Machine-learning estimates, not calculations

With surrogate r2SCAN+rVV10, we obtain for Fm-3m Tl2PtCl6(111) on F-43m BeS(111)A an interface separation energy of 0.7 J/m². With surrogate r2SCAN+rVV10, we obtain for TaNi3 (010) covered by nickel diantimonide (010) an interface separation energy of 2.9 J/m². With surrogate r2SCAN+rVV10, we obtain for Pm-3m TbHg(111) on Cmcm ZrSi2(010) an interface separation energy of 2.9 J/m². Calculations on titanium disilicide (021) (Cmcm) covered by indium (110) with surrogate r2SCAN+rVV10 yield an interface separation energy of 1.4 J/m². Calculations on Ba2OTe (001) covered by cesium peroxide (010) with surrogate r2SCAN+rVV10 yield an interface separation energy of 0.4 J/m². Calculations on lithium hydride (100) covered by cubic cadmium sulfide (110) with surrogate r2SCAN+rVV10 yield an interface separation energy of 0.4 J/m². Calculations on Fm-3m Al(110) on F-43m TiNiSn(110) with surrogate r2SCAN+rVV10 (remark: this method failed a lab check: work of separation) yield an interface separation energy of 2.8 J/m². With surrogate r2SCAN+rVV10, we obtain for hafnium disilicide (021) covered by copper disulfide (110) an interface separation energy of 2.1 J/m². With surrogate r2SCAN+rVV10, we obtain for Fd-3m Si(111) on Fm-3m PbSe(111) an interface separation energy of 0.9 J/m². With surrogate r2SCAN+rVV10, we obtain for Pm-3m TaIr3(100) on Pm-3m ScPt(110) an interface separation energy of 4.2 J/m². Calculations on Fm-3m PbS(110) on R-3m RbLuO2(0001) with surrogate r2SCAN+rVV10 yield an interface separation energy of 0.4 J/m². With surrogate r2SCAN+rVV10, we obtain for Cs2HgO2 (110) covered by cobalt monosilicide (100) (remark: this method failed a lab check: work of separation) an interface separation energy of 1.1 J/m².